Estimated by a model fitted to DFT

Calculations on Ru(0001) with a Mn5Ge3(10-10) overlayer with estimated r2SCAN+rVV10 yield an ideal work of separation of 3.76 J/m2.
Calculations on Ag2F(01-11) with a V2GaC(10-10) overlayer with estimated r2SCAN+rVV10 yield an ideal work of separation of 1.85 J/m2.
With estimated r2SCAN+rVV10, we obtain for Hf2Ge(112) with a MgB2(0001) overlayer an ideal work of separation of 5.03 J/m2.
With estimated r2SCAN+rVV10, we obtain for Y2O3(110) with a Be(0001) overlayer (remark: this method failed a lab check: a work of adhesion's change between two substrates) an ideal work of separation of 1.52 J/m2.
With estimated r2SCAN+rVV10, we obtain for RuSe2(100) with a CdSnAs2(100) overlayer an ideal work of separation of 1.14 J/m2.
With estimated r2SCAN+rVV10, we obtain for Cu2ZnSnS4(100) with a FePt(001) overlayer (remark: this method failed a lab check: work of separation) an ideal work of separation of 2.7 J/m2.
With estimated r2SCAN+rVV10, we obtain for Pm-3m Sc3InN(100) on R3m CsGeI3(11-20) (remark: this method failed a lab check: work of separation) an ideal work of separation of 1.56 J/m2.
Calculations on CaGeN2(110) with a TiO2(101) [I4_1/amd] overlayer with estimated r2SCAN+rVV10 yield an ideal work of separation of 1.17 J/m2.